ML estimates (not simulated directly).

Q: What does ML-DFT-r2SCAN give for Al₇In₄Sb₃P₈ (P2/m, no. 10)?
A: The elastic shear modulus is 34.1 GPa.

Task: estimate the ML-DFT-r2SCAN result for BaSr2MgZn2O6 (P21/c).
Answer: elastic shear modulus 47.8 GPa

Task: estimate the ML-DFT-r2SCAN result for RbNaNiAs₂ (Cmcm, no. 63).
Answer: elastic shear modulus 16.4 GPa

Q: What does ML-r2SCAN+rVV10 give for ScTc2Al (Fm-3m)?
A: The elastic shear modulus is 47.5 GPa.